Machine-learning estimates, not calculations

Compound & Symmetry & Case & Functional & Remark & Result \\
\hline
wurtzite AlN & P63mc & nearest-neighbour pair of the Fe_i defect and one Nb atom in place of a host Al atom & surrogate HSE06 & shallow levels aren't counted & -1/-2 ionization level above the VBM 5.45 eV \\
monoclinic HfO2 & P21/c & Li at a site normally held by Hf as a nearest neighbour of substitutional W on the Hf site & ML-predicted HSE06 & - & binding energy (positive if they attract) (between neutral defects) 4.53 eV \\